ML-r2SCAN gives the Ag$_{2}$V$_{2}$O$_{7}$ (310) surface (C2/m) (from the bulk band edges) a VBM depth below vacuum of 7.1 eV.